# Values estimated by a neural network for materials that may not exist

compound & space group & case & method & remark & result \\
\hline
Li$_{3}$Mn$_{8}$O$_{16}$ & Pm, monoclinic & - & ML-HSE & - & electronic part of the relative permittivity (ε$_{el}$) 5.40 \\
Mo$_{2}$GaB$_{2}$ & P$\bar{6}$m2, hexagonal & - & ML-r²SCAN & - & intrinsic resistivity at 300 K 24.5 uOhm cm \\
MgCoSbP & P4/nmm, tetragonal & - & ML-HSE & - & predicted bandgap energy 0.00 eV \\
Y$_{5}$Nb$_{2}$Br$_{12}$ & P2$_{1}$/c, monoclinic & - & ML-r²SCAN & - & average electron effective mass 8.4 m_e \\
K$_{5}$Au$_{3}$Hf$_{4}$O$_{12}$ & C2/m, monoclinic & - & ML-r²SCAN & - & predicted bandgap energy 2.64 eV \\
Cd$_{4}$SeS$_{3}$ & R3m, rhombohedral & chlorine atom occupying a sulfur lattice site, in the growth that favours it most & ML-r2SCAN+rVV10 with HSE06 band edges & further charges may be stable & defect formation energy at mid-gap -0.14 eV \\
RuSr/HfO$_{2}$ stack & - & - & ML-r²SCAN & a learned potential made the glass; this method failed a lab check & effective work function (EWF) 3.29 eV \\
Mg$_{3}$Al$_{6}$Ga$_{2}$Sn$_{3}$Sb$_{14}$ & P$\bar{3}$1m, trigonal & - & ML-r2SCAN+rVV10 & - & enthalpy of formation -0.13 eV per atom \\
C23H32O6 & P1 & neutral O vacancy, O-rich & ML-r²SCAN & - & formation energy E$_{f}$ 2.21 eV \\
non-crystalline Zn$_{0.71}$Ga$_{0.21}$Ta$_{0.08}$O$_{1.225}$ & - & - & ML-r²SCAN & a learned potential made the glass & static k value 13.5 \\
CaMoO$_{4}$ (001) [I4$_{1}$/a] with a ZrIr$_{3}$ (110) [Pm$\bar{3}$m] overlayer & - & - & ML-r2SCAN+rVV10 with HSE06 band edges & this method failed a lab check & electron Schottky barrier 0.66 eV \\
non-crystalline Ta$_{0.24}$Te$_{0.19}$Se$_{0.57}$ & - & - & ML-r2SCAN with HSE06's shift & a learned potential made the glass; this method failed a lab check & predicted Tauc gap 1.46 eV \\